Estimates from a network trained on simulations

When the β-In0.5Ga1.5O3/β-AlIn0.25Ga0.75O3 heterojunction, (010) orientation, at the in-plane lattice constant of β-Al0.75In0.25GaO3 is calculated with an ML model of a dielectric-dependent hybrid + SOC (remark: this method failed a lab check), the hole barrier from the first layer into the second is 0.1 eV.

We ran an ML model of a dielectric-dependent hybrid + SOC on the β-AlGaO3/β-Al0.75Ga1.25O3 heterojunction, (001) orientation, at the in-plane lattice constant of β-AlIn0.25Ga0.75O3 (remark: this method failed a lab check) and found that its hole barrier from the first layer into the second is -0.1 eV.

We ran an ML model of a dielectric-dependent hybrid + SOC on the BaHf0.5Ge0.5O3/LaSc0.5Lu0.5O3 heterojunction, (001) orientation, at the in-plane lattice constant of PbSn0.5Ti0.5O3 (remark: this method failed a lab check) and found that its hole barrier from the first layer into the second is -0.7 eV.

We ran an ML model of a dielectric-dependent hybrid + SOC on the SrTiO3/LaAl0.5Y0.5O3 heterojunction, (001) orientation, at the in-plane lattice constant of BiGaO3 (remark: this method failed a lab check) and found that its hole barrier from the first layer into the second is 0.3 eV.